# Properties predicted by machine learning for real and hypothetical materials

formula & system & theory & remark & result \\
\hline
trigonal bismuth trifluoride & (10$\bar{1}$1) face & ML-r2SCAN meta-GGA & - & surface energy σ 0.48 J/m² \\
PdSn/α-Ga$_{2}$O$_{3}$(0001) Schottky contact & - & ML-r2SCAN with HSE06 band edges & this method failed a lab check & Φ$_{Bn}$ 1.53 eV \\